Estimates from a network trained on simulations

We ran ML-r2SCAN on Al0.56Ca0.44O1.28 glass (remark: a learned potential made the glass) and found that its static dielectric constant is 10.3.
We ran ML-r2SCAN on aluminum silicon oxynitride glass (Al0.89Si0.11O0.761N0.529) (remark: a learned potential made the glass) and found that its static dielectric constant is 9.1.
When Zn0.45Y0.28Zr0.27O1.41 glass is calculated with ML-r2SCAN (remark: a learned potential made the glass), the static dielectric constant is 18.6.
When amorphous Zr50Lu50 oxide is calculated with ML-r2SCAN (remark: a learned potential made the glass), the static dielectric constant is 19.4.
We ran ML-r2SCAN on amorphous Hf65Ni35 oxynitride with 33% N (remark: a learned potential made the glass) and found that its static dielectric constant is 21.5.
We ran ML-r2SCAN on Zr0.43Hf0.27Ti0.21Y0.09O1.96 glass (remark: a learned potential made the glass) and found that its static dielectric constant is 22.8.
When Se0.74As0.16Ge0.1 glass is calculated with ML-r2SCAN (remark: a learned potential made the glass), the static dielectric constant is 9.0.
When Si3C7 glass (density 2.050 g/cm³) is calculated with ML-r2SCAN (remark: a learned potential made the glass), the static dielectric constant is 12.3.
When amorphous Pb70Hf30 oxide is calculated with ML-r2SCAN (remark: a learned potential made the glass), the static dielectric constant is 20.9.
When AlScLaOx glass (Al:Sc:La = 56:26:18) is calculated with ML-r2SCAN (remark: a learned potential made the glass), the static dielectric constant is 14.5.
We ran ML-r2SCAN on Al-B-Si-O-N glass (cation ratio Al:B:Si = 55:26:19, N/(N+O) = 0.25) (remark: a learned potential made the glass) and found that its static dielectric constant is 7.13.
We ran ML-r2SCAN on amorphous Si61La24Ba9Mg6 oxide (remark: a learned potential made the glass) and found that its static dielectric constant is 9.9.